formula  method  remark  estimated gap with tail states [eV]
glassy (SiO2)0.65(MgO)0.27(TiO2)0.08  ML-HSE06  a learned potential made the glass  4.55